ZrMnGa (P2)
functional: ML-DFT-r2SCAN
calculated density: 6.98 g/cm^3

cubic SrTiO₃(110) covered by hexagonal Mg(0001)
functional: ML-r2SCAN+rVV10
shortest film–substrate distance: 1.98 Å

W₂Fe₇Ga₃ (Immm)
functional: ML-DFT-PBEsol
calculated density: 11.4 g/cm^3

Sr₂V₂O₇ (P1̄)
functional: ML-DFT-r2SCAN
index of refraction: 1.86

PtHg₄ (Im3̄m)
functional: ML-DFT-r2SCAN
remark: probably metallic, and in good metals electrons carry most of the heat
minimum phonon thermal conductivity: 0.403 W m-1 K-1

Ba2Ag3Zn4Al (P-4m2)
functional: ML-DFT-r2SCAN
compressional wave velocity: 3.17 km/s

ZnGa₂GeP₄ (I4̄), at T = 300 K
functional: ML-r2SCAN+rVV10
median group velocity of heat-carrying phonons: 3.18 km/s

KScGeS₃ (P2₁/m)
functional: ML-r2SCAN+rVV10 shifted to the HSE06 gap
photovoltaic efficiency limit of a 0.5 μm film from direct optical transitions: 23.8 %

La5AuTe2 (Pbam)
functional: ML-r2SCAN+rVV10
33 component of the elastic stiffness tensor in Voigt notation: 82 GPa

ZnW₂O₅ (P3m1), at T = 300 K
functional: ML-DFT-r2SCAN
upper cut-off frequency enclosing 90% of the integrated spectral thermal conductivity κ(ω): 198 cm⁻¹

YPdNiAs₂ (I4̄m2)
functional: ML-DFT-r2SCAN
average interband ε₂ between 800 and 2500 nm: 33.6

Y₃MgS (Pm)
functional: ML-DFT-r2SCAN
atomization energy per atom: 4.30 eV atom⁻¹

Y₂NiRu (Fm3̄m)
functional: ML-DFT-r2SCAN
reflectivity (550 nm): 44.5 %

ScW₄B₄ (P4₂/nmc)
functional: ML-DFT-r2SCAN
minimum unscreened plasma energy over polarizations: 3.33 eV

Si₂H₁₀C₆Cl₃O₂F₃ (Pna2₁)
functional: ML-r2SCAN+rVV10
calculated density: 1.72 g/cm^3

Cs₃Rb₂Fe₂B₃O₁₀ (Pnma), at T = 300 K
functional: ML-DFT-r2SCAN
wave-like tunneling share of κL in percent: 42.6